Estimates for ideal, clean interfaces

Task: estimate the estimated r2SCAN+rVV10 result for the monazite-structured LaPO4(010)–Mo(110) interface (remark: this method failed a lab check: a work of adhesion's change between two substrates).
Answer: work of separation 1.02 J m-2

Q: What does estimated r2SCAN+rVV10 give for the Pt2Si(100)/CdGeAs2(100) interface (remark: this method failed a lab check: work of separation)?
A: The work of separation is 1.82 J m-2.